GaAs0.5Sb0.5/GaAs0.8125P0.1875 on Al0.4375Ga0.5625P(001) was studied in ML-HSE06 with spin–orbit coupling (remark: this method failed a lab check), where its CBO (GaAs0.8125P0.1875 relative to GaAs0.5Sb0.5) equals 0.23 eV.
Within ML-r2SCAN+rVV10, bilayer Ta2MoS6 (remark: this method failed a lab check) is found to have a separation work of 0.368 J/m².
Within ML-r2SCAN, ordered Cs2.25K0.75CuO2 (I4122) is found to have a static dielectric constant ε_0 of 10.9.
Within ML-r2SCAN+D3, Ga0.21Se0.46S0.33 glass (remark: a learned potential made the glass) is found to have a predicted band gap E_g excluding band-tail states of 1.34 eV.
A neutral Zn vacancy in Zn3Mn2Ga9 (P21/m) (Zn-rich) was studied in ML-r2SCAN, where its formation enthalpy equals 0.40 eV.
Within ML-r2SCAN on a learned potential's paths, Al hopping between interstitial positions in CoAl12 (Im-3) (path: the easiest) is found to have a diffusion energy barrier of 0.42 eV.
Tb_Ca in CaMg(CO3)2 (R-3) (at the chemical potential limit most favorable to the defect) was studied in ML-r2SCAN with HSE06 band edges (remark: further charges may be stable), where its formation energy (E_F = E_g/2) equals 0.64 eV.
Within ML-HSE06, C6H4BrVS (P21/c) is found to have a predicted energy band gap of 2.37 eV.
amorphous B2Ba2O5 on monolayer WSe2 was studied in ML-r2SCAN with hybrid band edges (remark: a learned potential made the glass; this method failed a lab check), where its ΔE_c (barrier for electrons) equals 2.97 eV.
NiRuS4 (P21/c) was studied in ML-HSE06 with spin-orbit coupling where it matters, averaged at 300 K, over all directions, where its average hole effective mass (HSE06) equals 0.92 m_e.
Rh3Te8 (R-3) was studied in ML-r2SCAN, where its B_0 equals 72 GPa.
Within ML-r2SCAN+rVV10, LiZn3GaS5 (P1) is found to have a m_e* of 0.249 m_e.
Mn4P6SN12 (I-43m) was studied in ML-HSE06, where its predicted energy band gap equals 4.88 eV.
Sr2PuCo2GeO10 (P-1) was studied in ML-r2SCAN+U, where its predicted energy band gap equals 1.17 eV.
the SrTiO3–LaYO3 heterointerface grown on KNbO3(001) was studied in an ML model of a dielectric-dependent hybrid with spin–orbit coupling (remark: this method failed a lab check), where its VBO (SrTiO3 relative to LaYO3) equals 0.36 eV.
Within ML-r2SCAN+rVV10 with HSE06 band edges, single-layer SnSe2 in contact with Zr(0001) (remark: this method failed a lab check) is found to have a Schottky barrier Φ_n of 0.60 eV.
Ir(100) grown on TiAlN2(001) [rock salt (100)] was studied in ML-r2SCAN+rVV10 (remark: this method failed a lab check), where its interface separation energy equals 4.54 J/m².
Ir3Os deposited on a-ZrO2, interfacial oxygen 7 nm⁻² was studied in ML-r2SCAN (remark: a learned potential made the glass; this method failed a lab check), where its effective workfunction Φ_eff equals 5.76 eV.
Within ML-HSE06 with spin–orbit coupling, the InAs0.9375Sb0.0625–AlP0.3125Sb0.6875 heterointerface grown on InP(001) (remark: this method failed a lab check) is found to have a VBO (InAs0.9375Sb0.0625 relative to AlP0.3125Sb0.6875) of 0.13 eV.
Within ML-HSE06, TeSO6 (P-1) is found to have an ε_∞ of 3.50.
A (10-10) slab of Sc7B10S2 (P-31m) was studied in ML-r2SCAN+rVV10, where its specific surface energy equals 2.39 J/m².
Within ML-r2SCAN+rVV10, single-layer SnO in contact with HfTe2 is found to have an unrelaxed work of adhesion of 0.20 J/m².
Within ML-r2SCAN+rVV10, Cu(111) on Li3PO4(110) (lithiophosphate structure) (remark: this method failed a lab check) is found to have a work of interfacial separation per unit area of 0.50 J/m².
the LaInO3(110)/NaCl(100) interface was studied in ML-r2SCAN+rVV10 with HSE06 band edges, where its VBO (LaInO3 relative to NaCl) equals 1.12 eV.